These calculated values have been blurred a little, so none is exact.

In the case of a vacancy on the oxygen sublattice paired with a magnesium-on-copper substitution in cuprite cuprous oxide (remark: the host may rearrange around Mg_Cu(-1)), the complex binding energy (energy released on pairing) for E_F at the CBM from approximate HSE06 is about 0.57 eV.
Approximate HSE06 | a carbon interstitial paired with a phosphorus-on-silicon substitution in 4H-silicon carbide (P6_3mc) | complex binding energy (energy released on pairing) for E_F at the CBM | 1.91 eV
Approximate PBE0 puts the complex binding energy (energy released on pairing) for (Ga_Al-V_Al)^{-} from Ga_Al^{0} + V_Al^{-} for a vacancy on the aluminum sublattice paired with a gallium-on-aluminum substitution in theta-alumina (C2/m) at 0.09 eV.
If you need the complex binding energy (energy released on pairing) for E_F at midgap for an yttrium-on-hafnium substitution paired with a nitrogen-on-oxygen substitution in hafnon (hafnium silicate), approximate HSE06 gives -0.5 eV.
The value we adopt for the approximate HSE06 complex binding energy (energy released on pairing) for (As_B-Si_B)^{+} from As_B^{0} + Si_B^{+} of a silicon-on-boron substitution paired with an arsenic-on-boron antisite defect in cubic boron arsenide (F-43m) is about 0.13 eV.
In approximate PBE0, the complex binding energy (energy released on pairing) for (B_Si-H_i)^{+} from B_Si^{0} + H_i^{+} associated with hydrogen in an interstitial position paired with a boron-on-silicon substitution in quartz (silica) (P3_221) is about 0.15 eV.
Note on an yttrium-on-zirconium substitution paired with a carbon-on-oxygen substitution in baddeleyite (zirconia) (remark: C_O–Y_Zr(+5) may not be converged; C_O(+6) may not be converged): complex binding energy (energy released on pairing) for (C_O-Y_Zr)^{5+} from C_O^{6+} + Y_Zr^{-} with approximate PBE0 is about 1.59 eV.
This section concerns a hafnium-on-aluminum substitution paired with a hafnium-on-aluminum substitution in α-alumina (R-3c), whose complex binding energy (energy released on pairing) for (Hf_Al-Hf_Al)^{2+} from Hf_Al^{+} + Hf_Al^{+} in approximate r²SCAN is about -0.63 eV.
The table lists the approximate HSE06 complex binding energy (energy released on pairing) for E_F at the CBM for a vacancy on the oxygen sublattice paired with a tantalum-on-zirconium substitution in monoclinic zirconia as 0.74 eV.
Checked the approximate PBE0 complex binding energy (energy released on pairing) for (C_O-C_O)^{4+} from C_O^{2+} + C_O^{2+} for a carbon-on-oxygen substitution paired with a carbon-on-oxygen substitution in sapphire (alumina) (remark: C_O–C_O(+4) may not be converged; the host may rearrange around C_O–C_O(+4); a level of C_O–C_O may be missing) and got about 3.4 eV.
Going by approximate HSE06, the complex binding energy (energy released on pairing) for E_F at midgap for hydrogen in an interstitial position paired with a substitutional bismuth dopant in Si (silicon) should be about 0.67 eV.
If you need the complex binding energy (energy released on pairing) for (O_i-O_i)^{0} from O_i^{0} + O_i^{0} for oxygen in an interstitial position paired with oxygen in an interstitial position in β-silicon nitride (P6_3/m) (remark: O_i–O_i can rearrange into a lower defect), approximate PBE0 gives about 1.2 eV.
